W3OsC4 (#187) by ML-r²SCAN -> spin polarization ratio at the Fermi energy (absolute value) 4 %
KBaNdMoO6 (#216) by ML-HSE06 (remark: 4f levels left out) -> estimated smallest direct gap 3.3 eV